Machine-learning estimates, not calculations

surrogate r²SCAN+rVV10 predicts that a rutile-type ruthenium dioxide (100)/trigonal platinum disulfide (0001) junction (remark: this method failed a lab check: work of separation) has a work of separation of 0.4 J m⁻².
surrogate r²SCAN+rVV10 predicts that a 1:2 ordered perovskite barium magnesium niobate (112̄0)/cubic spinel zinc thioaluminate (110) junction has a work of separation of 1.1 J m⁻².